These calculated values have been blurred a little, so none is exact.

Checked the approximate r2SCAN meta-GGA energy of segregation from the silicon interior to the interface for the Si₀.₇₅Ge₀.₂₅/Si(001) heterojunction with Cu incorporated interstitially at the interface (at a coverage of 1.69 × 10¹⁴ atoms cm⁻²) (remark: the alloy is an ordered stand-in) and got 0.00 eV.
The interfacial work of separation that approximate r²SCAN+rVV10 assigns to Pnma NiGe(001) on R-3c Cr2O3(01-12) (remark: this method failed a lab check: work of separation) is 1.22 J/m².
When diffusion of Si-site S via Si vacancies in 4H-silicon carbide (P6₃mc, no. 186, 1+ charge state, unpaired electrons: 1) is treated with approximate r2SCAN meta-GGA, the highest transition-state energy among solute hops is about 1.73 eV.
Method: approximate HSE06 hybrid DFT; property: Ec − ε(0/1+); structure: the Ta-Y pair (Ta(Hf)–Y(Hf)) in monoclinic hafnia (P2₁/c, no. 14); value: 5.50 eV.
The approximate r²SCAN with HSE06 band edges number for the n-type Schottky barrier height of ScPd on a GaAs(100) substrate (remark: this method failed its lab check) is about 0.44 eV.
Question: For the Zr-Li pair (Zr(Si)–Liᵢ) in alpha-quartz silicon dioxide, what is the ε(0/1+) − Ev in approximate r2SCAN meta-GGA? Answer: about 5.3 eV.
For interstitial Sb (Sbᵢ) diffusion in rutile titania (P4₂/mnm, no. 136, 5+ charge state) (remark: r2SCAN's barrier changed by -0.58 eV from the smaller supercell to the larger, so it may not be converged in the cell's size), the ΔEm for migration in the (0 0 1) plane at the approximate r2SCAN meta-GGA level of theory is about 1.29 eV.
Modelling the vacancy-H pair (v(O)–Hᵢ) in rutile titania (remark: sensitive to the host's soft mode; the atom fills the vacancy) with approximate HSE06 hybrid DFT, one finds that the binding energy for v(O)⁰ + Hᵢ⁰ -> (v(O)–Hᵢ)⁰ (isolated defects minus complex) is about 0.5 eV.
With approximate r²SCAN+rVV10 with HSE06 band edges, the ΔEv (bottom layer relative to the top layer) for a bilayer with SnSe₂ on top of WSe₂ (remark: this method failed a lab check: barrier for holes) is about 1.2 eV.
For the P-Y pair (P(Si)–Y(Hf)) in hafnium orthosilicate (I4₁/amd, no. 141) (remark: some electrons of P_Si–Y_Hf(-4) may be the host's own; P_Si–Y_Hf(-4) may not be converged), the ε(4-/2-) − Ev at the approximate r2SCAN meta-GGA level of theory is 6.07 eV.
Entry for substitutional Al on Ge site 3 of plane 5, with 3 Ge and 1 Si nearest neighbors, in sample 9 of an amorphous Ti₀.₅₀(Si,Ge)0.50 contact to Si₀.₅Ge₀.₅: approximate r²SCAN (VASP, relaxed, k points: 4) change in n-type Schottky barrier height = about 0.96 eV.
The approximate r²SCAN+rVV10 with HSE06 band edges prediction for the ΔEv (film relative to the substrate) of the zinc-blende AlSb(110)/tetragonal AgInSe₂(101) heterointerface is about 1.0 eV.
In the case of the P-Ti pair (P(Si)–Ti(Hf)) in zircon-type hafnium orthosilicate (remark: P_Si–Ti_Hf(-5) may not be converged), the ε(5-/3-) − Ev from approximate PBE0 is about 7.76 eV.
